These calculated values have been blurred a little, so none is exact

| Compound | Space group | System | Method | Remark | Result |
|---|---|---|---|---|---|
| corundum (Al2O3) | - | N-on-O substitution paired with an empty O lattice site at nearest-neighbour distance | approximate HSE06 | - | +2/+1 thermodynamic level (from VBM) 1.56 eV |
| 2H-WSe2 | - | P-on-Se substitution and substitutional N on the Se site on neighbouring sites | approximate HSE06 | N_Se–P_Se(-2) has its parts in two layers | E(-1/-2) − E_VBM 0.39 eV |
| wurtzite GaN | - | As_N-C_N pair | approximate HSE06 | - | transition level above valence band (+1/0) 0.74 eV |
| monoclinic HfO2 | P21/c | Nb on Hf's site next to S on O's site | approximate HSE06 | Nb_Hf–S_O(+7) may not be converged; a level of Nb_Hf–S_O may be missing | transition level above valence band (+7/+5) 1.19 eV |
| zinc-blende GaAs | - | one Te atom in place of a host As atom and an empty Ga lattice site on neighbouring sites | approximate HSE06 | - | transition level for -1/-2 relative to the VBM 0.58 eV |
| cubic Sc2O3 | Ia-3 | N on the O site next to Si at a Sc site | approximate HSE06 | - | +3/+2 ionization level above the VBM 2.51 eV |
| diamond cubic Si | Fd-3m | 1NN complex of a vacant Si site with a single Si vacancy | approximate HSE06 | - | ε(-1/-2) referenced to the valence band edge 1.02 eV |
| hexagonal La2O3 | - | first-neighbour pair formed by Zr at a site normally held by La and an empty La lattice site | approximate HSE06 | the host may rearrange around Zr_La–v_La(0) | transition level for 0/-2 relative to the VBM 2.04 eV |
| 4H-SiC | - | Sc in place of one Si atom beside a B_C substitution | approximate HSE06 | B_C–Sc_Si can rearrange into a lower defect | transition level for -1/-2 relative to the VBM 2.09 eV |
| CuAu-type InGaAs2 | - | nearest-neighbor pair of a vacant Ga site and Be replacing a Ga atom, an ordered alloy | approximate HSE06 | Be_Ga–v_Ga can rearrange into a lower defect | transition level above valence band (-2/-3) 0.98 eV |
| rock-salt MgO | - | V_O defect and a single Sc atom replacing Mg side by side | approximate HSE06 | - | ε(+3/+2) referenced to the valence band edge 1.94 eV |
| wurtzite AlN | - | Li on Al's site next to Mg on Al's site | approximate HSE06 | - | +1/0 ionization level above the VBM 0.27 eV |
| β-Ga2O3 | C2/m | substitutional Ca on the Ga sublattice next to Fe in place of one Ga atom | approximate HSE06 | - | transition level above valence band (+1/0) 0.07 eV |
| monoclinic ZrO2 | P21/c | complex of substitutional lanthanum on the zirconium sublattice and nitrogen on the oxygen site | approximate HSE06 | - | thermodynamic +3/+1 level above the valence band 1.09 eV |
| zinc-blende ZnTe | - | nearest-neighbour configuration of the V_Te defect and a single Zn vacancy | approximate HSE06 | - | ε(0/-2) referenced to the valence band edge 1.54 eV |
| diamond-cubic Ge | Fd-3m | one In atom in place of a host Ge atom next to an empty Ge lattice site | approximate HSE06 | - | ε(-1/-2) − E_V 0.54 eV |